Surrogate-model predictions

Within ML-HSE06, the first-neighbour pair formed by one Cr atom in an interstitial position and the H interstitial in polar orthorhombic HfO2 (remark: shallow levels aren't counted) is found to have a transition level above valence band (-2/-3) of 5.47 eV.